monolayer SnSe supported on graphite | ML-r2SCAN+rVV10 | work of adhesion W_adh for rigid separation: 0.35 J m⁻²
monolayer arsenene supported on Cd (0001) | ML-r2SCAN+rVV10 | work of adhesion W_adh for rigid separation: 0.44 J m⁻²
monolayer BiOI supported on TaSe2 | ML-r2SCAN+rVV10 | work of adhesion W_adh for rigid separation: 0.24 J m⁻²
monolayer PbI2 supported on RuO2 (110) | ML-r2SCAN+rVV10 | work of adhesion W_adh for rigid separation: 0.29 J m⁻²